# Estimates from a network trained on simulations for materials that may not exist (not simulated directly)

formula & space group & system & method & lattice thermal diffusivity [mm²/s] \\
\hline
CsSbOS2 & P21/m & temp. 300 K & ML-r2SCAN+rVV10 & 0.61 \\
Ga2SbTe2Se & Cmc21 & temp. 300 K & ML-r2SCAN+rVV10 & 1.79 \\
ZnSe2O7 & P-1 & temp. 300 K & ML-r2SCAN meta-GGA & 0.68 \\
Tb2MnS2O14Te2 & P-1 & temp. 300 K & ML-r2SCAN meta-GGA & 0.73 \\